Values estimated by a neural network for possibly hypothetical materials (not first-principles results):

## BaIr₂GaSn [Cmmm]
ML-r2SCAN results
reflectivity at 550 nm: 51.5 %

## Sc₆SnAu₅ [C2/m]
ML-r2SCAN results
reflectivity at 550 nm: 39.5 %

## ScPd2Ga [P63/mmc]
ML-r2SCAN results
reflectivity at 550 nm: 37.0 %

## Ca₂SrCu₂ [P4/mbm]
ML-r2SCAN results
reflectivity at 550 nm: 63.3 %

## SbY₄Rh₅ [P4/mmm]
ML-r2SCAN results
reflectivity at 550 nm: 41.9 %

## Tb₂OsAl₄Si₂ [I4/mmm]
ML-r2SCAN results
reflectivity at 550 nm: 44.9 %

## BaIr₂GeAs [I4mm]
ML-r2SCAN results
reflectivity at 550 nm: 43.2 %

## Ba₇SrZn₂Cu₄Rh₂ [P6̄m2]
ML-r²SCAN+rVV10 results
reflectivity at 550 nm: 49.0 %

## Y₂TaIr₃Si₄ [P4̄m2]
ML-r2SCAN results
reflectivity at 550 nm: 48.2 %

## MgPd₂Ga₅ [Immm]
ML-r2SCAN results
reflectivity at 550 nm: 67.9 %

## SrPdBP [P4/nmm]
ML-r2SCAN results
reflectivity at 550 nm: 36.4 %

## YMg₆Zr [P4/mmm]
ML-r2SCAN results
reflectivity at 550 nm: 54.9 %

## Y8Ge3CS4 [R-3m]
ML-r²SCAN+rVV10 results
reflectivity at 550 nm: 33.5 %

## Y6SiSe5 [C2/m]
ML-r2SCAN results
reflectivity at 550 nm: 16.1 %

## LaMg₃Pt₁₂ [P3̄]
ML-r2SCAN results
reflectivity at 550 nm: 60.9 %

## Nb₄Ge₃ [P2/m]
ML-r2SCAN results
reflectivity at 550 nm: 50.6 %

## Mg₂Mn₄₂ZnAg₁₀Ir₇ [P4/mmm]
ML-r2SCAN results
reflectivity at 550 nm: 54.6 %

## Sc₃Mn₃B₃Ir₂₀ [P3̄m1]
ML-r2SCAN results
reflectivity at 550 nm: 59.6 %

## SiSn₃O [Pm3̄m]
ML-r2SCAN results
reflectivity at 550 nm: 61.7 %

## Ce₂NiO₂Se₂ [P4̄m2]
ML-r2SCAN results
reflectivity at 550 nm: 24.8 %

## Zr₂InAl₂ [P4/mbm]
ML-r2SCAN results
reflectivity at 550 nm: 50.8 %

## Mg₃Ti₁₆Mn₈Fe [I4mm]
ML-r2SCAN results
reflectivity at 550 nm: 53.7 %

## Rh₂PtSnBi₂ [P6₃/mmc]
ML-r²SCAN+rVV10 results
reflectivity at 550 nm: 54.6 %

## HfZr₂AlV₂Tc₆ [P2₁/m]
ML-r2SCAN results
reflectivity at 550 nm: 58.4 %

## Ca₅Rh₂Bi [I4/mcm]
ML-r2SCAN results
reflectivity at 550 nm: 42.8 %

## ScGa2NiPd8Au7 [P4/mmm]
ML-r2SCAN results
reflectivity at 550 nm: 58.6 %

## Ru2Zn3 [P63/mmc]
ML-r2SCAN results
reflectivity at 550 nm: 61.0 %

## Nb₂₁Fe₁₇Co₁₀Cu₂₄Ge₄ [P6/mmm]
ML-r2SCAN results
reflectivity at 550 nm: 57.7 %

## CaScInGa [P4mm]
ML-r2SCAN results
reflectivity at 550 nm: 57.8 %

## VTc₄Ge₃ [I4/mcm]
ML-r2SCAN results
reflectivity at 550 nm: 56.5 %

## Ga₅Pd₉Si₇ [P6̄]
ML-r2SCAN results
reflectivity at 550 nm: 57.6 %

## Ag₃Cu₈In₂ [Cmmm]
ML-r2SCAN results
reflectivity at 550 nm: 71.7 %